ML estimates for known or invented materials (not calculations):

With ML-r2SCAN meta-GGA, we obtain for Si3Ni3Pt2 (Amm2) an enthalpy of formation of -0.54 eV/atom. With ML-HSE06 hybrid DFT, we obtain for ordered PbSe0.2S0.8 (I4/m) a high-frequency dielectric constant ε_∞ of 13.7.